Estimated by a model fitted to DFT

- α-Al2O3, Sc substituting for Al paired with Te in place of one O atom: ML-predicted HSE06 complex binding energy, Sc_Al(0) + Te_O(+2) → Sc_Al–Te_O(+2) 0.79 eV
- 4H-SiC, nearest-neighbor pair of substitutional Sn on the Si sublattice and Cl in place of one C atom: surrogate HSE06 pair binding energy (Cl_C(+1) + Sn_Si(0) → Cl_C–Sn_Si(+1)) 0.42 eV